Machine-learning estimates for materials that may not exist.

With ML-r²SCAN+rVV10, we obtain for CsK2La2YSe6 [C2/m] a mean electron effective mass of 0.63 electron masses. Calculations on Cd2ZrF8 [#121] with ML-r²SCAN yield a mean electron effective mass of 0.55 electron masses. With ML-r²SCAN, we obtain for Be2Al16Si5N24 [#122] a mean electron effective mass of 0.45 electron masses. Calculations on BaSrAsBr [R3m] with ML-r²SCAN+rVV10 yield a mean electron effective mass of 0.45 electron masses. With ML-r²SCAN, we obtain for mercury titanate [#26] a mean electron effective mass of 0.65 electron masses. With ML-r²SCAN+rVV10, we obtain for RbTlZnBr4 [#11] a mean electron effective mass of 0.76 electron masses. Calculations on C10H10BrNS [#2] with ML-r²SCAN+rVV10 yield a mean electron effective mass of 4.8 electron masses. Calculations on CdZnV2O7 [#14] with ML-r²SCAN yield a mean electron effective mass of 5.4 electron masses. Calculations on N12H24Si3 [#43] with ML-r²SCAN+rVV10 yield a mean electron effective mass of 0.52 electron masses. Calculations on K2Zn3ThS6 [#12] with ML-r²SCAN+rVV10 yield a mean electron effective mass of 0.81 electron masses. With ML-HSE06 with spin-orbit coupling where it matters, over all directions, we obtain for Na2SrV4O12 [#125] a mean electron effective mass of 8.0 electron masses. Calculations on Na2CaMnCl6 [Fm-3m] with ML-r²SCAN+U+rVV10 yield a mean electron effective mass of 4.0 electron masses. Calculations on PbC2O6 [#162] with ML-r²SCAN+U yield a mean electron effective mass of 0.57 electron masses. Calculations on Zn4S3Cl2 [#31] with ML-r²SCAN+rVV10 yield a mean electron effective mass of 0.29 electron masses. Calculations on AgCdSbSe4 [P1] with ML-r²SCAN yield a mean electron effective mass of 0.216 electron masses. Calculations on C16H20N2O8 [P-1] with ML-r²SCAN+rVV10 yield a mean electron effective mass of 5.8 electron masses. Calculations on Sr2Pt3O8 [#164] with ML-r²SCAN yield a mean electron effective mass of 2.50 electron masses. Calculations on Na4PbSi2Te6 [#5] with ML-r²SCAN+rVV10 yield a mean electron effective mass of 0.52 electron masses. With ML-r²SCAN+rVV10, we obtain for RbCdBrF2 [#61] a mean electron effective mass of 0.44 electron masses. Calculations on KHfSe2H [#11] with ML-r²SCAN+rVV10 yield a mean electron effective mass of 0.62 electron masses. Calculations on Ca2HfO3 [#194] with ML-r²SCAN yield a mean electron effective mass of 0.65 electron masses. With ML-HSE06 with spin-orbit coupling where it matters, over all directions, we obtain for Ag2CdSiSeS3 [#31] a mean electron effective mass of 0.218 electron masses. With ML-r²SCAN+rVV10, we obtain for C10H12N6S2 [#14] a mean electron effective mass of 4.1 electron masses. With ML-r²SCAN+rVV10, we obtain for CsNaGa2Cl8 [#148] a mean electron effective mass of 0.57 electron masses.